Machine-learning estimates, not calculations

Task: estimate the ML-HSE06 hybrid DFT result for interstitial Co diffusion in β-Ga2O3 (space group C2/m) (charge state +2).
Answer: migration barrier 0.39 eV

Task: estimate the ML-predicted HSE06 hybrid DFT result for Ni migration by the interstitial mechanism in TiO2 (space group P42/mnm) (rutile, charge +3).
Answer: migration barrier 0.9 eV

Task: estimate the ML-predicted HSE06 hybrid DFT result for a Ga-on-B substitution paired with a Mg-on-B substitution (Ga(B)–Mg(B)) in h-BN (remark: shallow levels aren't counted).
Answer: (+/0) charge transition level above the VBM 1.29 eV

Task: estimate the ML-predicted HSE06 hybrid DFT result for C in an interstitial position paired with Cl in an interstitial position (C(i)–Cl(i)) in sapphire (Al2O3).
Answer: pairing energy (E_F at the VBM, > 0 is attractive) -1.34 eV

Q: What does ML-estimated HSE06 hybrid DFT give for Cl on Si's site next to P on Si's site in 3C-SiC (space group F-43m)?
A: The pairing energy (E_F at the CBM, > 0 is attractive) is 0.89 eV.

Q: What does estimated HSE06 hybrid DFT give for S on O's site next to Zn on Si's site in alpha-quartz SiO2 (space group P3221)?
A: The pairing energy (S(O)^{0} + Zn(Si)^{2-} -> (S(O)-Zn(Si))^{2-}, > 0 is attractive) is 0.81 eV.

Q: What does ML-estimated HSE06 hybrid DFT give for a F-on-N substitution paired with interstitial Ga (F(N)–Ga(i)) in wurtzite GaN (space group P6_3mc) (remark: shallow levels aren't counted)?
A: The (+/0) charge transition level above the VBM is 3.02 eV.

Task: estimate the estimated HSE06 hybrid DFT result for a Sr-on-Hf substitution paired with Co in an interstitial position (Sr(Hf)–Co(i)) in monoclinic HfO2 (space group P2_1/c) (remark: shallow levels aren't counted).
Answer: (+/0) charge transition level above the VBM 1.94 eV

Task: estimate the ML-HSE06 hybrid DFT result for a C-on-Zr substitution paired with a La-on-Zr substitution (C(Zr)–La(Zr)) in HfZrO4 (space group Pc) (an ordered alloy).
Answer: pairing energy (C(Zr)^{0} + La(Zr)^{-} -> (C(Zr)-La(Zr))^{-}, > 0 is attractive) 0.82 eV

Task: estimate the ML-estimated HSE06 hybrid DFT result for an O-on-As substitution paired with Na in an interstitial position (O(As)–Na(i)) in zinc-blende GaAs (space group F-43m).
Answer: pairing energy (neutral pair from neutral constituents, > 0 is attractive) 1.31 eV

Q: What does ML-HSE06 hybrid DFT give for a Ge-on-Al substitution paired with Cl in an interstitial position (Ge(Al)–Cl(i)) in wurtzite AlN (remark: shallow levels aren't counted)?
A: The (0/2−) charge transition level above the VBM is 4.92 eV.

Q: What does ML-predicted HSE06 hybrid DFT give for a B-on-Zr substitution paired with a N-on-O substitution (B(Zr)–N(O)) in monoclinic ZrO2 (space group P2_1/c) (remark: shallow levels aren't counted)?
A: The (3+/2+) charge transition level above the VBM is 1.71 eV.

Q: What does surrogate HSE06 hybrid DFT give for Fe in an interstitial position paired with Na in an interstitial position (Fe(i)–Na(i)) in diamond cubic Si?
A: The pairing energy (neutral pair from neutral constituents, > 0 is attractive) is 0.15 eV.

Task: estimate the estimated HSE06 hybrid DFT result for substitutional B paired with F in an interstitial position (B(Ge)–F(i)) in diamond-cubic Ge (remark: shallow levels aren't counted).
Answer: (0/2−) charge transition level below the CBM 0.17 eV

Task: estimate the ML-HSE06 hybrid DFT result for a vacancy of Ca next to interstitial vanadium (V, which isn't a vacancy) in CaF2 (space group Fm-3m) (remark: shallow levels aren't counted).
Answer: (0/−) charge transition level above the VBM 6.58 eV

Q: What does ML-predicted HSE06 hybrid DFT give for an O-on-N substitution paired with K in an interstitial position (O(N)–K(i)) in beta-Si3N4 (remark: shallow levels aren't counted)?
A: The (0/2−) charge transition level above the VBM is 4.43 eV.

Q: What does ML-HSE06 hybrid DFT give for a Ge-on-Zn substitution paired with a Nb-on-Zn substitution (Ge(Zn)–Nb(Zn)) in wurtzite ZnO (space group P6_3mc) (remark: shallow levels aren't counted)?
A: The (3+/2+) charge transition level above the VBM is 1.72 eV.

Q: What does ML-estimated HSE06 hybrid DFT give for an As-on-In substitution paired with a Cl-on-P substitution (As(In)–Cl(P)) in zinc-blende InP (space group F-43m)?
A: The pairing energy (As(In)^{0} + Cl(P)^{0} -> (As(In)-Cl(P))^{0}, > 0 is attractive) is 1.26 eV.

Task: estimate the ML-estimated HSE06 hybrid DFT result for a Ge-on-Zn substitution paired with a Sb-on-Zn substitution (Ge(Zn)–Sb(Zn)) in zinc-blende ZnS.
Answer: pairing energy (neutral pair from neutral constituents, > 0 is attractive) 0.31 eV